The ML-estimated formation enthalpy of Li1.9Ag0.1TeS3 (room temperature) is -0.75 eV/atom.

CsTeCl3 (room temperature) — ML-estimated IP: 5.8 electronvolts

Datasheet — SiMgTe3
ML-estimated phonon thermal conductivity ........ 1.39 W/(m K)

Subject: hexagonal YbSi2Ru3 (P6/mmm) ML-estimated volume per atom
Hi, the value is 15.25 Å³ per atom.

The standard ML-estimated atomic volume Ω of Pr3Tm5O12 is 14.32 Å³ per atom.

Keep in mind that the ML-estimated direct gap of Rb2In2SeS3 is 3.72 eV.

Meanwhile, the ML-estimated band gap of ZnSnSb1.8Si0.2 is 0.49 eV.

The ML-estimated lattice constant c of tetragonal Y2Cu2GeO7 (P-421m) (room temperature) is 5.06 Å.